Estimates from a network trained on simulations for known or invented materials (not simulated directly):

- Ta(110) [Im-3m]/Ti(0001) [P63/mmc] stack: ML-r2SCAN+rVV10 (remark: this method failed a lab check) work of separation 4.84 J/m²
- P4/mmm MnAl(001) on Fm-3m Li2O(111): ML-r2SCAN+rVV10 (remark: this method failed a lab check) work of separation 0.59 J/m²